Estimated by a model fitted to DFT

Task: estimate the surrogate r2SCAN+rVV10 result for Fm-3m BaSe(100) on P-3m1 MgAl2C2(10-11).
Answer: interfacial work of separation 0.6 J/m^2

Q: What does surrogate r2SCAN+rVV10 give for rhombohedral RbDyO2(0001) grown on cubic rubidium hexachlorotellurate (111)?
A: The interfacial work of separation is 0.3 J/m^2.

Task: estimate the surrogate r2SCAN+rVV10 result for cubic ZrRh3(100) grown on titanium disilicide (111) (Fddd).
Answer: interfacial work of separation 5 J/m^2

Q: What does surrogate r2SCAN+rVV10 give for cubic titanium carbide (100) grown on tetragonal Ca4As2O(001) (remark: this method failed a lab check: work of separation)?
A: The interfacial work of separation is 0.8 J/m^2.

Task: estimate the surrogate r2SCAN+rVV10 result for hexagonal ruthenium(0001) grown on tetragonal Nb4O5(100).
Answer: interfacial work of separation 4 J/m^2

Task: estimate the surrogate r2SCAN+rVV10 result for cubic vanadium dihydride (110) grown on cubic Ti3AlC(110).
Answer: interfacial work of separation 4.9 J/m^2

Task: estimate the surrogate r2SCAN+rVV10 result for cubic mercuric fluoride (110) grown on orthorhombic lanthanum ferrite (100).
Answer: interfacial work of separation 2 J/m^2

Task: estimate the surrogate r2SCAN+rVV10 result for orthorhombic Y3Ge4(001) grown on tetragonal tin dioxide (100) (remark: this method failed a lab check: work of separation).
Answer: interfacial work of separation 2.3 J/m^2